amorphous 63.8ZnO-28.1GeO2-8.1Ga2O3 (mol%); ML-r2SCAN+rVV10 (remark: a learned potential made the glass); formation energy per atom (E_form): -1.70 eV/atom
amorphous Lu39Ti38Hf23 oxide; ML-r2SCAN+rVV10 (remark: a learned potential made the glass); formation energy per atom (E_form): -3.62 eV/atom
amorphous Zn41Sn40Ba19 oxide; ML-r2SCAN+rVV10 (remark: a learned potential made the glass); formation energy per atom (E_form): -1.90 eV/atom
Fe61Zr20B19 metallic glass; ML-r²SCAN (remark: a learned potential made the glass); formation energy per atom (E_form): -0.04 eV/atom
a-Mo93H7 (3.220 g/cc); ML-r2SCAN+rVV10 (remark: a learned potential made the glass); formation energy per atom (E_form): 0.52 eV/atom
a-Al7Se86Te7; ML-r2SCAN+rVV10 (remark: a learned potential made the glass); formation energy per atom (E_form): -0.03 eV/atom
a-Ga23Ge26Se51; ML-r2SCAN+rVV10 (remark: a learned potential made the glass); formation energy per atom (E_form): -0.34 eV/atom
amorphous 73ZnO-12.4Ga2O3-14.6SnO2 (mol%); ML-r2SCAN+rVV10 (remark: a learned potential made the glass); formation energy per atom (E_form): -1.70 eV/atom
Fe64Co22B6Ta8 metallic glass; ML-r²SCAN (remark: a learned potential made the glass); formation energy per atom (E_form): 0.08 eV/atom
Ti51Ga42Al7 metallic glass; ML-r²SCAN (remark: a learned potential made the glass); formation energy per atom (E_form): -0.28 eV/atom
a-Si9Zn14Se77; ML-r2SCAN+rVV10 (remark: a learned potential made the glass); formation energy per atom (E_form): -0.23 eV/atom
amorphous B56H10Te27N7 at 2.179 g/cm³; ML-r2SCAN+rVV10 (remark: a learned potential made the glass); formation energy per atom (E_form): 0.11 eV/atom
amorphous 97.4SnO2-2.6P2O5 (mol%); ML-r2SCAN+rVV10 (remark: a learned potential made the glass); formation energy per atom (E_form): -1.76 eV/atom
amorphous 43.9Ta2O5-56.1HfO2 (mol%); ML-r2SCAN+rVV10 (remark: a learned potential made the glass); formation energy per atom (E_form): -3.27 eV/atom
Fe42Na39Zr19 metallic glass; ML-r²SCAN (remark: a learned potential made the glass); formation energy per atom (E_form): 0.19 eV/atom
amorphous Ga32Al28Si27Sn13 oxide; ML-r2SCAN+rVV10 (remark: a learned potential made the glass); formation energy per atom (E_form): -2.52 eV/atom